compound	space group	method	formation energy [eV/atom]
InNi2Th4Ge4	#12	ML-r2SCAN+rVV10	-0.78
SrSiPt2S6	P-1	ML-r2SCAN+rVV10	-0.94
BaB2Se6	#64	ML-r2SCAN	-0.72
C24H36N2NiO8	#1	ML-r2SCAN+rVV10	-0.32
Ga3Fe5Ag6N4O25	C2	ML-r2SCAN+U	-1.03
Ca6Ga6Co2Pt	I4/mmm	ML-PBEsol	-0.48
Cd7Te6S	#160	ML-r2SCAN	-0.56
Zn3B9As3O20	#206	ML-r2SCAN	-2.07